# Learned estimates of DFT results for materials that may not exist

W₂C(010) [Pbcn] on top of Se(101̄0) [P3₁21] was studied in ML-r2SCAN+rVV10 with HSE06 band edges (remark: this method failed a lab check), where its n-type barrier height equals 1.2 eV.
As₂NaO₇RbZn [P2₁/c] was studied in ML-hybrid DFT (HSE06), where its estimated bandgap energy equals 5.1 eV.
Within ML-RPBE, the (001) surface of Y6Ni20BiP14 [P-1] is found to have a DFT-RPBE adsorption energy E_ads of O of -0.6 eV.
Within ML-r2SCAN+rVV10, Cl₂₄Fr₆GeSi₃Tl₂ [Fm3̄m] is found to have a conduction-band effective mass of 0.7 m_e.
Within ML-DFT (r2SCAN), Y2Sc3V4ZnN2 [R-3m] is found to have an average linear thermal expansion coefficient at 300 K of 9 ×10⁻⁶ K⁻¹.
A (012)-oriented surface of Ga₃Nb₃Ti₂ [Fmm2] was studied in ML-DFT (r2SCAN), where its surface energy γ equals 2.2 J/m^2.
The (023) surface of MgRhIn3 [Cmcm] was studied in ML-DFT (r2SCAN), where its WF equals 4.0 eV.
Within ML-r2SCAN+rVV10, Br₇Ca₇LaO₆Sr [R3m] is found to have a conduction-band effective mass of 0.8 m_e.
Rb₂S₅Th₂ [P2₁2₁2] was studied in ML-r2SCAN+rVV10, where its estimated bandgap energy equals 2.3 eV.
Within ML-DFT (r2SCAN), a-Sn-Si-Te-O (cation ratio Sn:Si:Te = 45:37:18) (remark: a learned potential made the glass) is found to have a zero-frequency dielectric constant of 10.
Ga₆Mg₃S₈Se₄ [Pm] was studied in ML-r2SCAN, quasi-harmonic to first order, where its αV/3 at 300 K (r2SCAN) equals 8 ×10⁻⁶ K⁻¹.
Within ML-DFT (r2SCAN), MgS₂Si₃ [R3̄m] is found to have a shear elastic modulus of 43 GPa.